orthorhombic intermetallic La3Ir3Mg (space group Cmcm) by ML-r2SCAN -> plasma frequency 2.63 eV